an ML model of a dielectric-dependent hybrid with spin–orbit coupling predicts that a β-Al1.25Ga0.75O3/β-Ga2O3 heterostructure, coherently strained to (−201)-oriented β-Al0.5Ga1.5O3 (remark: this method failed a lab check) has an electron barrier from the first layer into the second of -1.1 eV.
ML-r2SCAN+U gives Li4NiRuO6 (C2) an electron effective mass of 6 electron masses.
ML-HSE06 with spin–orbit coupling predicts that a Ge0.875Sn0.125/Zn0.0625Mg0.9375S0.8125Se0.1875 heterostructure, coherently strained to (001)-oriented Ge (remark: this method failed a lab check) has a hole barrier from the first layer into the second of 2.5 eV.
ML-r²SCAN predicts that non-crystalline HfGeZnOx (Hf:Ge:Zn = 54:28:18) (remark: a learned potential made the glass) has a static dielectric constant of 15.